Estimates, from a fitted model

For each compound: ML-estimated polycrystalline Young's modulus [GPa]; ML-estimated formation energy [eV/atom]
K2Na27P7N9 | 44 -0.32
S<sub>3</sub>PtC | 34 -0.12
ZnP3NO9 | 66 -2.02
rhombohedral copper(II) iodide (R-3m) | 23 -0.22
Ti<sub>0.82</sub>Mo<sub>0.18</sub>C | 490 -0.84
CaZnGe | 90 -0.52
NiPtRu (Fm-3m) | 280 0.01
Zr<sub>0.3</sub>Ti<sub>0.7</sub>N<sub>0.98</sub> | 430 -1.82
Tl2Fe (I4/mcm) | 49 0.24
Zr0.89Ni2Sn2.11 (P42/mnm) | 150 -0.50
Hg<sub>2.76</sub>Cd<sub>0.24</sub>Sb<sub>1.5</sub>Bi<sub>0.49</sub>Te<sub>0.01</sub> | 33 0.01
Ti<sub>0.84</sub>V<sub>0.16</sub>C | 470 -0.89
AuSi<sub>2</sub> | 130 -0.03
Hf<sub>0.64</sub>Y<sub>0.36</sub>O<sub>1.926</sub> | 240 -3.88
Mn3PdN0.178Sb0.712 | 120 -0.30
Ce2Ge2O7 | 140 -2.93